Estimates for ideal, clean interfaces

Compound, Functional, Remark, Work of separation [J/m²]
rhombohedral Sr₂NBr(10-14)/trigonal CaZn₂As₂(10-11) stack, surrogate r²SCAN+rVV10, -, 0.9
cubic HfMo₂(110)/cubic Mo(110) stack, surrogate r²SCAN+rVV10, -, 5.12
cubic HfN(100)/orthorhombic BaPd(111) stack, surrogate r²SCAN+rVV10, -, 1.37
Fm-3m Cu(100) on Pm-3m LaCd(110), surrogate r²SCAN+rVV10, -, 2.42
tetragonal ZrO₂(100)/tetragonal Ba₂OTe(001) stack, surrogate r²SCAN+rVV10, -, 0.49
cubic FeCo(110)/monoclinic SrNb₂O₆(010) stack, surrogate r²SCAN+rVV10, this method failed a lab check: work of separation, 1.29
cubic Li(111)/orthorhombic PtSi(101) stack, surrogate r²SCAN+rVV10, -, 2.74
Pnma LaFeO3(100) on F-43m AlAs(100), surrogate r²SCAN+rVV10, -, 1.18
I41md TaAs(001) on Fm-3m NbN(100), surrogate r²SCAN+rVV10, -, 2.66
CuPd(110) on VN(110), surrogate r²SCAN+rVV10, "this method has passed no lab check, and failed one on pairs that react", 3.13
cubic Nb(110)/trigonal SrSb₂O₆(10-12) stack, surrogate r²SCAN+rVV10, this method failed a lab check: work of separation, 3.44
I-4 Zr3Te(100) on P4/nmm CaHBr(001), surrogate r²SCAN+rVV10, this method failed a lab check: work of separation, 0.49
P6/mmm CoSn(0001) on R-3c Al2O3(01-12), surrogate r²SCAN+rVV10, this method failed a lab check: work of separation, 1.48
hexagonal Er(0001)/cubic NdCd(111) stack, surrogate r²SCAN+rVV10, -, 2.18
cubic Mg₂Ge(111)/hexagonal BeO(10-10) stack, surrogate r²SCAN+rVV10, -, 0.59
cubic MnO(100)/cubic InAs(110) stack, surrogate r²SCAN+rVV10, -, 0.56